Estimates from a network trained on simulations for possibly hypothetical materials

With ML-r2SCAN+rVV10 with HSE06 band edges, we obtain for Fm-3m Rh(100) on I41/a SrZnF4(101) (remark: this method failed a lab check) a Schottky barrier Φn of 2.94 eV.